Machine-learning estimates, not calculations

F on P's site next to In on Ga's site in zinc-blende GaP in F-43m was studied in ML-predicted HSE06, where its association energy for n-type limit, E$_{F}$ = E$_{c}$ (isolated defects minus complex) equals 0.76 eV.
Within surrogate HSE06, the ($\mathrm{Re_{Hf}}$ + $\mathrm{La_{Hf}}$) complex in polar orthorhombic HfO$_{2}$ in Pca2$_{1}$, no. 29 (remark: shallow levels aren't counted) is found to have an E(6-/5-) - E$_{VBM}$ of 5.77 eV.
Within ML-estimated r2SCAN, $\mathrm{H_{i}}$ diffusion in rhombohedral LiTaO$_{3}$ (charge state -1) is found to have a migration barrier of 0.76 eV.
Within ML-HSE06, the ($\mathrm{Be_{i}}$ + $\mathrm{Be_{i}}$) complex in wurtzite GaN (remark: shallow levels aren't counted) is found to have an E$_{CBM}$ - E(1+/2+) of 0.16 eV.